Estimates, from a fitted model

# ML-estimated dielectric constant ε_∞; ML-estimated thermal conductivity λ [W m⁻¹ K⁻¹]; ML-estimated enthalpy of formation ΔH_f [eV/atom]
Sc₀.₃Y₀.₇N₅.₇ = 3.5 4.0 -0.05
Ag₃Li₂F₅ = 2.7 1.4 -1.9
AlS = 5.9 12 -1.2
Li3ZnCl5 = 2.8 1.2 -1.9
Zn₀.₇₃Mn₂.₂₇O₄ = 5.2 4.0 -2.0
ErNaTe₂ (R-3m) = 6.6 1.8 -1.5
Ga1.58Sc0.42O3 = 3.7 7.7 -2.6
Be₂Gd₃Cl₁₃ = 3.2 1.3 -2.3
Si₀.₈₅Zr₀.₁₅N₀.₉₈ (Fm-3m) = 5.7 15 -1.1
Rb3LaFe4AsO7 = 4.4 2.0 -1.9
Fe₀.₂₅Mn₀.₇₅S = 6.9 2.7 -0.9
RbCoMo₂O₈ = 3.6 2.2 -1.9
Cd0.6Hg0.4Te = 9 1.0 -0.36
Nb₂FeSr₃O₉ = 4.8 1.8 -3.0
TlAlS₂ = 6.0 1.1 -1.0
DyNaTe₂ = 6.6 1.7 -1.5
BaEuO₃ = 4.6 2.9 -3.1
ScTmO₃ = 4.1 2.9 -3.9
LiSe₃ = 8 1.3 -0.49
IrScTe = 14 5.4 -1.1
Fe₁₂Mn₂Sr₂O₂₂ = 5.5 4.7 -1.9
Fe₁₂Mn₂Sr₂S₂₂ = 11 2.6 -0.77
TlRbS₂ = 5.0 0.9 -0.76
BaP₂N₄ = 4.1 7.5 -1.1